* amorphous 75.8SiO2-13.7Y2O3-10.6Ta2O5 (mol%): ML-HSE06 (remark: a learned potential made the glass) predicted gap with tail states 5.3 eV